# Neural-network predictions for materials that may not exist

At the ML-r2SCAN level, orthorhombic Ni5Sc3La2 (space group #59) shows a crystal binding energy relative to isolated atoms of 4.7 eV per atom.
According to ML-r2SCAN, orthorhombic RuIrP (space group #62) has a crystal binding energy relative to isolated atoms of 6.0 eV per atom.
At the ML-r2SCAN level, Li3Ni2Cu3 (space group R3m) shows a crystal binding energy relative to isolated atoms of 3.3 eV per atom.
At the ML-r2SCAN level, orthorhombic Ga5Pt3 (space group #47) shows a crystal binding energy relative to isolated atoms of 4.5 eV per atom.
At the ML-r2SCAN level, monoclinic ordered Sr0.5Ca1.5Hf9V3N18 (space group #6) shows a crystal binding energy relative to isolated atoms of 6.6 eV per atom.
At the ML-r2SCAN+rVV10 level, tetragonal ordered Hg0.2Zn0.8S (space group #82) shows a crystal binding energy relative to isolated atoms of 3.0 eV per atom.
At the ML-r2SCAN level, Mg3In2Si6O18 (space group Cm) shows a crystal binding energy relative to isolated atoms of 5.9 eV per atom.
According to ML-r2SCAN, triclinic ReNi11Pb12O35F (space group #1) has a crystal binding energy relative to isolated atoms of 4.4 eV per atom.